amorphous Sn12Ag62Te26 by ML-r2SCAN+rVV10 (remark: a learned potential made the glass) → Young modulus 41.2 GPa
a-Ta2O5-Y2O3 (molar ratio 51:49) by ML-r2SCAN+rVV10 (remark: a learned potential made the glass) → Young modulus 106 GPa
amorphous C61Sr39 at 2.352 g/cm³ by ML-r2SCAN+rVV10 (remark: a learned potential made the glass) → Young modulus 63 GPa
amorphous Nb2O5-doped Ta2O5 (9 mol% Nb2O5) by ML-r2SCAN+rVV10 (remark: a learned potential made the glass) → Young modulus 90 GPa
a-In2O3-SnO2 (36.1 mol% In2O3, balance SnO2) by ML-r2SCAN+rVV10 (remark: a learned potential made the glass) → Young modulus 117 GPa
amorphous Hf42Zr35Ti23 oxide by ML-r2SCAN+rVV10 (remark: a learned potential made the glass) → Young modulus 139 GPa
amorphous Co82B15Mo3 by ML-r2SCAN meta-GGA (remark: a learned potential made the glass; the modulus is about 15% above a fully relaxed glass's) → Young modulus 171 GPa
amorphous Sb34Si45Te21 by ML-r2SCAN+rVV10 (remark: a learned potential made the glass) → Young modulus 42.5 GPa
amorphous Si92Zr8 at 2.391 g/cm³ by ML-r2SCAN+rVV10 (remark: a learned potential made the glass) → Young modulus 118 GPa
a-Al2O3-ZrO2 (molar ratio 86.9:13.1) by ML-r2SCAN+rVV10 (remark: a learned potential made the glass) → Young modulus 161 GPa
Co73B16Fe11 amorphous alloy by ML-r2SCAN meta-GGA (remark: a learned potential made the glass; the modulus is about 15% above a fully relaxed glass's) → Young modulus 170 GPa
a-MgO-Ga2O3-SiO2 (molar ratio 63.2:14.9:21.8) by ML-r2SCAN+rVV10 (remark: a learned potential made the glass) → Young modulus 111 GPa